Crystal	Symmetry	Case	Method	Remark	Result
cubic Pd(111) grown on cubic Th(110)	-	-	ML-r2SCAN+rVV10	this method failed a lab check	interfacial work of separation 4.59 J/m²
CuPd(110)–LaScO₃(100) interface	-	-	ML-r2SCAN+rVV10	this method failed a lab check	interfacial work of separation 1.42 J/m²
stack with a mixed oxide of molybdenum (50%) and tantalum (50%) between amorphous SiO₂ and amorphous HfO₂	-	-	ML-DFT-r2SCAN	a learned potential made the glass; this method failed a lab check; the HfO2 is largely crystalline	ΔVth -0.286 V
La₄Sc₄P₃NO₄	P3m1, #156	-	ML-DFT-r2SCAN	-	shear modulus μ 61 GPa
LuYAsTe	R3m, #160	(0001)-oriented surface	ML-DFT-r2SCAN	-	surface energy σ 0.99 J/m²
TlCa₂SbO₆	P2₁/c, #14	-	ML-DFT-HSE06	-	estimated band gap 2.85 eV
ZrGe contact on AlAs(110)	-	-	ML-DFT-r2SCAN	-	energy per unit interface area 0.73 J/m²
Si0.03125Ge0.96875/Si0.40625Ge0.59375 on Si0.75Ge0.25(001)	-	-	ML-HSE06+SOC	this method failed a lab check	conduction band step from Si₀.₀₃₁₂₅Ge₀.₉₆₈₇₅ to Si₀.₄₀₆₂₅Ge₀.₅₉₃₇₅ -0.15 eV